Rough figures, taken from calculations and perturbed at random

With approximate HSE06, we obtain for a La dopant on a Hf site complexed with an O vacancy in monoclinic hafnium oxide [P2_1/c, No. 14] a transition level above valence band (0/-1) of 4.86 eV.

With approximate r2SCAN, we obtain for Hf diffusing interstitially in diamond-cubic carbon [Fd-3m, No. 227] (q = +1, unpaired electrons: 1) (remark: In r2SCAN a form with the displaced host atom further from the guest, or the host further rearranged, lies up to 1.2 eV below the lowest compact form) a migration barrier (in all three dimensions) of 2.61 eV.

With approximate HSE06, we obtain for Cl on O's site next to interstitial F in monoclinic ZrO2 [P21/c] a transition level above valence band (0/-1) of 5.25 eV.

Calculations on Ca diffusing interstitially in rutile germanium dioxide [P4_2/mnm, No. 136] (q = +2) with approximate HSE06 yield a migration barrier (along [0 0 1]) of 0.32 eV.

With approximate r2SCAN, we obtain for Li migration by the interstitial mechanism in HfZrO4 [Pc] (ordered ferroelectric, charge +1) a migration barrier (along [1 0 0]) of 0.74 eV.

With approximate HSE06, we obtain for a substitutional C impurity complexed with O in an interstitial position in diamond cubic silicon a binding energy (positive if they attract) (Fermi level at mid-gap) of 0.55 eV.

With approximate HSE06, we obtain for Ga on the As site complexed with a N dopant on an As site in zinc-blende gallium arsenide [F-43m, No. 216] a transition level above valence band (-1/-2) of 0.59 eV.

With approximate r2SCAN, we obtain for Ru diffusing interstitially in rhombohedral lanthanum aluminate [R-3c, No. 167] (q = +1, unpaired electrons: 1) a migration barrier (in all three dimensions) of 2.24 eV.

With approximate HSE06, we obtain for a C dopant on an O site complexed with a Sn dopant on an In site in bixbyite indium oxide [Ia-3, No. 206] (remark: C_O–Sn_In(+7) has rearranged away from the named sites; C_O–Sn_In(+7) may not be converged; C_O–Sn_In(+5) may not be converged) a transition level below conduction band (+7/+5) of 2.1 eV.

With approximate r2SCAN, we obtain for H diffusing interstitially in fcc gold [Fm-3m, No. 225] a migration barrier (in all three dimensions) of 0.12 eV.

Calculations on Br diffusing interstitially in ordered zinc-blende In0.5Ga0.5As [P-4m2, No. 115] (q = -1) with approximate r2SCAN yield a migration barrier (within the (0 0 1) plane) of 0.59 eV.

Calculations on Cl on C's site next to a vacancy of C in 4H-SiC [P63mc] with approximate HSE06 (remark: Cl_C–v_C(0) has rearranged away from the named sites; Cl_C–v_C(-1) has rearranged away from the named sites) yield a transition level above valence band (0/-1) of 3.19 eV.

Calculations on Si diffusing interstitially in bulk 2H-molybdenum disulfide [P6_3/mmc, No. 194] (q = +2) with approximate HSE06 yield a migration barrier (within the (0 0 1) plane) of 0.77 eV.

With approximate HSE06, we obtain for Si on La's site next to a vacancy of La in hexagonal La2O3 [P-3m1] (remark: the host may rearrange around Si_La–v_La(+1); Si_La–v_La can rearrange into a lower defect) a transition level above valence band (+1/-2) of 1.39 eV.

Calculations on a B dopant on a Ga site complexed with an O dopant on a N site in α-gallium nitride with approximate HSE06 yield a binding energy (positive if they attract) (Fermi level at the conduction band's bottom) of 0.61 eV.

Calculations on a Sb vacancy in zinc-blende gallium antimonide [F-43m, No. 216] with approximate HSE06 (remark: v_Sb(-1) can rearrange into a lower defect; v_Sb can rearrange into a lower defect) yield a transition level above valence band (+1/-1) of 0.8 eV.